{"formula": "P4/mmm FePd(100) on P212121 Ag2SiO3(011)", "xc": "ML-r2SCAN+rVV10 with HSE06 band edges", "remark": "this method failed a lab check", "barrier height ΦBn [eV]": 0.34}
{"formula": "ZnAlReO3N", "sg": "P-4m2", "xc": "ML-r2SCAN", "mh [mₑ]": 2.42}
{"formula": "Sc₂BC₂", "sg": "I4/mmm, #139", "case": "(001) facet", "xc": "an ML model of the study of adsorption in HSE06+D4 (starting from r2SCAN's structures)", "ΔE_H* (HSE06+D4) [eV]": -0.27}
{"formula": "Ta8Nb3W2", "sg": "P-1", "case": "(-211) surface", "xc": "ML-r2SCAN", "E_surf [J/m²]": 2.65}
{"formula": "LaCe₂GeN₅", "sg": "I4/mcm, #140", "case": "neutral missing nitrogen atom, μ_N at the N-rich limit", "xc": "ML-r2SCAN", "E_form [eV]": 1.11}
{"formula": "Na₂In₂B₃S₃Cl₂₉", "sg": "P4/mmm, #123", "xc": "ML-r2SCAN+rVV10", "mh [mₑ]": 12.0}
{"formula": "SrSc₂TiS₆", "sg": "P-31m, #162", "case": "sulfur-site nitrogen", "xc": "ML-r2SCAN with HSE06 band edges", "remark": "further charges may be stable", "trap level Et − Ev (+1/0) [eV]": 0.21}
{"formula": "MgAl₂GeSb₄", "sg": "I-42m, #121", "xc": "ML-HSE06", "clamped-ion dielectric permittivity ε(∞)": 11.0}